Estimates for ideal, clean interfaces

- Ta(100)/ZnSe(110) junction: estimated r2SCAN+rVV10 (remark: this method failed a lab check: work of separation) work of separation 2.38 J/m²
- P4/mmm FePd(001) on Pm-3m FeCo(110): estimated r2SCAN+rVV10 work of separation 5.54 J/m²
- Pm-3m SmRh(100) on Pm-3m Cu3Au(100): estimated r2SCAN+rVV10 work of separation 3.63 J/m²
- CoAl(100)/HoS(100) junction: estimated r2SCAN+rVV10 work of separation 3.08 J/m²
- HfMo₂(110)/LiBr(100) junction: estimated r2SCAN+rVV10 (remark: this method failed a lab check: work of separation) work of separation 0.84 J/m²
- Co(0001) on top of Ti-ended orthorhombic perovskite-type CaTiO₃(010): estimated r2SCAN+rVV10 (remark: this method failed a lab check: a work of adhesion's change between two substrates) work of separation 1.63 J/m²
- Al(110)/Cr(110) junction: estimated r2SCAN+rVV10 work of separation 3.64 J/m²
- LiOH(001)/CuGaS₂(101) junction: estimated r2SCAN+rVV10 work of separation 0.2 J/m²
- I4/m Hf5Te4(110) on C2/m NbAs2(001): estimated r2SCAN+rVV10 work of separation 1.66 J/m²
- ZnV₂O₆(101̄)/TiO₂(101) [P4₂/mnm] junction: estimated r2SCAN+rVV10 work of separation 0.74 J/m²
- YNi₂(110)/RbSmS₂(101̄4) junction: estimated r2SCAN+rVV10 (remark: this method failed a lab check: work of separation) work of separation 1.59 J/m²
- Pm(0001)/WS₂(0001) junction: estimated r2SCAN+rVV10 (remark: this method failed a lab check: work of separation) work of separation 1.41 J/m²
- Al(111) on top of zircon-type HfSiO₄(100): estimated r2SCAN+rVV10 (remark: this method failed a lab check: a work of adhesion's change between two substrates) work of separation 0.77 J/m²
- RuO₂(110)/TiRu(100) junction: estimated r2SCAN+rVV10 work of separation 6.51 J/m²
- TiN(100)/ThNi₂(101̄1) junction: estimated r2SCAN+rVV10 work of separation 1.93 J/m²
- Zr(0001) on top of sinoite-type Si₂N₂O(110): estimated r2SCAN+rVV10 (remark: this method failed its lab check) work of separation 2.86 J/m²
- Os(0001) on top of Si-ended FeSi-type CoSi(111): estimated r2SCAN+rVV10 (remark: this method has passed no lab check, and failed one on pairs that react) work of separation 4.23 J/m²
- Nb₂B₃(111)/hexagonal C(0001) junction: estimated r2SCAN+rVV10 work of separation 0.55 J/m²
- P63/mcm Sc5Ge3(10-10) on I4/mmm Gd2BiO2(001): estimated r2SCAN+rVV10 work of separation 2.33 J/m²
- Lu₂WO₆(101)/BaCeO₃(001) junction: estimated r2SCAN+rVV10 work of separation 2.12 J/m²
- Fm-3m La(110) on Fm-3m SrO(100): estimated r2SCAN+rVV10 (remark: this method failed a lab check: work of separation) work of separation 1.13 J/m²
- Pm-3m HfIr3(111) on Pm-3m ThRh3(111): estimated r2SCAN+rVV10 work of separation 4.98 J/m²
- ZrH₂(112)/Pd₂Si(101̄0) junction: estimated r2SCAN+rVV10 work of separation 2.73 J/m²
- P63/mmc Ru(10-11) on P6/mmm Li3N(10-10): estimated r2SCAN+rVV10 (remark: this method failed a lab check: work of separation) work of separation 1.97 J/m²